Q: What does ML-r2SCAN+rVV10 give for CdInTeSe (No. 33)?
A: The formation enthalpy with spin-orbit coupling is -0.5 eV per atom.

Q: What does ML-r2SCAN+rVV10 shifted to the HSE06 gap give for CsAuUTe₃ (No. 63)?
A: The optical birefringence at 589 nm is 0.7.

Task: estimate the ML-r2SCAN result for CaBe₄SiP₂ (No. 38).
Answer: Im ε_inter at ħω = 1.25 eV 2.2

Task: estimate the ML-r2SCAN result for Al3Co6SiPb2 (Cmmm).
Answer: stiffness matrix element C13 73 GPa

Task: estimate the ML-r2SCAN+rVV10 and r2SCAN result for Ba₂SrBi₂ (No. 36).
Answer: polaron effective mass m*p (electron) 0.34 m0

Task: estimate the ML-r2SCAN result for Zn₂SiO₄ (No. 121).
Answer: polaron binding energy for holes 269 meV

Task: estimate the ML-r2SCAN+U result for Mo₂NiF₆ (No. 225).
Answer: strongest IR peak position 435 cm⁻¹

Task: estimate the ML-r2SCAN+U result for Sr₃LaMn₂W₂N₁₂ (No. 1).
Answer: predicted direct band gap deformation potential ∂Eg,dir/∂ln V 0.7 eV

Q: What does ML-r2SCAN+rVV10 shifted to the HSE06 gap give for BeSi₂CN₂ (No. 119)?
A: The direct-transition absorption coefficient α(589 nm) is 0 per μm.

Task: estimate the ML-r2SCAN+rVV10 result for CsSe (No. 12).
Answer: pressure derivative of the band gap -1 meV/GPa

Q: What does ML-r2SCAN give for HfAg₂ (No. 139)?
A: The predicted band gap in the presence of spin-orbit coupling is 0.0 eV.

Task: estimate the ML-r2SCAN result for AuLuO₂ (No. 7).
Answer: polaron binding energy for electrons 74 meV